# Neural-network predictions for materials that may not exist

When ScRu on Si(110), with segregated P is calculated with ML-r2SCAN with HSE06 band edges (remark: this method failed a lab check), the electron barrier is 0.4 eV.
We ran ML-r2SCAN with HSE06 band edges on WRh₃ on a Ga₂AsSb (110) substrate (remark: this method failed a lab check) and found that its electron barrier is 0.2 eV.
When Pd₂Ga on an In₂AsP (110) substrate is calculated with ML-r2SCAN with HSE06 band edges (remark: this method failed a lab check), the electron barrier is 0.0 eV.
When LaZn₅ on an AlN (0001̄) substrate is calculated with ML-r2SCAN with HSE06 band edges (remark: this method failed a lab check), the electron barrier is 2.9 eV.
We ran ML-r2SCAN with HSE06 band edges on HfRh on InAlAs2(001) (remark: this method failed a lab check) and found that its electron barrier is 0.5 eV.
When Ti₃Rh₅ on a Ga₂AsP (110) substrate is calculated with ML-r2SCAN with HSE06 band edges (remark: this method failed a lab check), the electron barrier is 1.0 eV.
When Pt3Sn on β-Ga2O3(-201) is calculated with ML-r2SCAN with HSE06 band edges (remark: this method failed a lab check), the electron barrier is 0.9 eV.
We ran ML-r2SCAN with HSE06 band edges on Ru2Si on CdTe(001) (remark: this method failed a lab check) and found that its electron barrier is 0.5 eV.
We ran ML-r2SCAN with HSE06 band edges on CuTe on a Si (100) substrate, with In segregated at the interface (remark: this method failed a lab check) and found that its electron barrier is 0.4 eV.
We ran ML-r2SCAN with HSE06 band edges on Pt3In on GaN(10-10) (remark: this method failed a lab check) and found that its electron barrier is 1.5 eV.
We ran ML-r2SCAN with HSE06 band edges on Pt₂Ge on an AlN (0001) substrate (remark: this method failed a lab check) and found that its electron barrier is 3.1 eV.
We ran ML-r2SCAN with HSE06 band edges on TiGa3 on InAlP2(001) (remark: this method failed a lab check) and found that its electron barrier is 1.0 eV.
We ran ML-r2SCAN with HSE06 band edges on Er₅Si₃ on a Si (110) substrate, with Se segregated at the interface (remark: this method failed a lab check; 4f levels left out) and found that its electron barrier is 0.3 eV.
When CuS on Si(001) is calculated with ML-r2SCAN with HSE06 band edges (remark: this method failed a lab check), the electron barrier is 0.3 eV.
When Mg₂Au on an AlN (0001) substrate is calculated with ML-r2SCAN with HSE06 band edges (remark: this method failed a lab check), the electron barrier is 2.5 eV.
When YIr on Si(110), with segregated C is calculated with ML-r2SCAN with HSE06 band edges (remark: this method failed a lab check), the electron barrier is 0.4 eV.
We ran ML-r2SCAN with HSE06 band edges on Co on a Si (100) substrate (remark: this method failed a lab check) and found that its electron barrier is 0.6 eV.
When VP on an AlGaN₂ (101̄0) substrate is calculated with ML-r2SCAN with HSE06 band edges (remark: this method failed a lab check), the electron barrier is 1.7 eV.
We ran ML-r2SCAN with HSE06 band edges on Zr₅Si₃ on a Ge (111) substrate (remark: this method failed a lab check) and found that its electron barrier is 0.5 eV.
When ZrIr₃ on a Ga₂AsSb (001) substrate is calculated with ML-r2SCAN with HSE06 band edges (remark: this method failed a lab check), the electron barrier is 0.1 eV.
We ran ML-r2SCAN with HSE06 band edges on ZrB12 on AlGaAs2(001) (remark: this method failed a lab check) and found that its electron barrier is 0.7 eV.
We ran ML-r2SCAN with HSE06 band edges on WNi₄ on a 3C-SiC (110) substrate (remark: this method failed a lab check) and found that its electron barrier is 0.7 eV.
When YC2 on InGaP2(001) is calculated with ML-r2SCAN with HSE06 band edges (remark: this method failed a lab check), the electron barrier is 0.6 eV.
We ran ML-r2SCAN with HSE06 band edges on TiIr on ZnSe(110) (remark: this method failed a lab check) and found that its electron barrier is 0.8 eV.